Predictions of a model fitted to DFT for possibly hypothetical materials (not simulated directly)

ML-r2SCAN+rVV10 run on In₂NpSnS₄ (space group P2/m) finished: electron effective mass = 5.2 m0
ML-r2SCAN+rVV10 run on Ba₃NaSe₄Cl (space group Pnma) finished: electron effective mass = 0.81 m0
ML-r2SCAN+rVV10 run on SrSnTe₂ (space group P4/mmm) finished: electron effective mass = 0.133 m0
ML-r2SCAN run on AgSnSeF (space group P4/nmm) finished: electron effective mass = 0.31 m0
ML-r2SCAN run on NaPtAsS2 (space group P21) finished: electron effective mass = 0.64 m0
ML-r2SCAN+rVV10 run on Ge₁₃H₁₁ClN₂O₂ (space group P1̄) finished: electron effective mass = 1.02 m0
ML-r2SCAN+rVV10 run on CsRbMgBr₄ (space group P2₁/m) finished: electron effective mass = 0.36 m0
ML-r2SCAN+U run on SrTi2SnO6 (space group R3m) finished: electron effective mass = 1.57 m0
ML-r2SCAN+U+rVV10 run on MnCl₂ (space group R3̄m) finished: electron effective mass = 2.04 m0
ML-r2SCAN+U run on LiMnAs₂O₇ (space group P1) finished: electron effective mass = 2.53 m0
ML-r2SCAN+U run on LiCdCoF6 (space group P42nm) finished: electron effective mass = 47 m0
ML-r2SCAN+rVV10 run on Cs₂AgInBr₆ (space group P2₁/c) finished: electron effective mass = 0.31 m0
ML-r2SCAN+rVV10 run on C₇H₁₈N₂ (space group Cmc2₁) finished: electron effective mass = 1.54 m0
ML-r2SCAN run on Ac(CN₂)Cl (space group P2₁/m) finished: electron effective mass = 1.17 m0
ML-r2SCAN run on P₂Cu₂O₂SeS (space group P4mm) finished: electron effective mass = 0.60 m0
ML-r2SCAN run on Cu₂SiTeS₂ (space group Imm2) finished: electron effective mass = 0.42 m0
ML-r2SCAN+U run on Cs₄Na₂PuMn₂CdF₁₈ (space group Pm) finished: electron effective mass = 25.5 m0
ML-r2SCAN+rVV10 run on Lu₃Sc₂As₅Se₈S₁₂ (space group P2₁/c) finished: electron effective mass = 1.26 m0
ML-r2SCAN+rVV10 run on B4H10CuN12 (space group P21) finished: electron effective mass = 14.3 m0
ML-r2SCAN+rVV10 run on BeCP₂ (space group I4̄2d) finished: electron effective mass = 0.38 m0
ML-r2SCAN+rVV10 run on Li₆H₃I₂BrO₃ (space group Immm) finished: electron effective mass = 0.43 m0
ML-r2SCAN+rVV10 run on Cs₂SeF₂Cl₄ (space group I4/mmm) finished: electron effective mass = 0.84 m0
ML-r2SCAN+rVV10 run on B₁₅H₁₀AgN₅O₄ (space group P2₁) finished: electron effective mass = 4.8 m0
ML-r2SCAN+U+rVV10 run on KAgCoF₄ (space group I4̄) finished: electron effective mass = 0.62 m0
ML-r2SCAN run on SrMg2F6 (space group I4/mmm) finished: electron effective mass = 0.56 m0
ML-r2SCAN run on KNaOs₂Te₈ (space group P4̄m2) finished: electron effective mass = 0.87 m0
ML-HSE06 with spin-orbit coupling where it matters run on LaBiSnS5 (space group Pmc21) finished: electron effective mass = 0.33 m0
ML-r2SCAN+rVV10 run on Si₄H₆N₄O₃S₂ (space group P1̄) finished: electron effective mass = 0.92 m0
ML-r2SCAN+rVV10 run on Cs₂NaInP₂ (space group Ibam) finished: electron effective mass = 0.34 m0
ML-r2SCAN run on PuTeO5 (space group C2/c) finished: electron effective mass = 4.1 m0
ML-r2SCAN run on Zr₂Ba₂(CO₃)₃ (space group I2₁3) finished: electron effective mass = 4.2 m0
ML-r2SCAN+U run on Fe₃O₂(AlO₃) (space group Pbam) finished: electron effective mass = 11.6 m0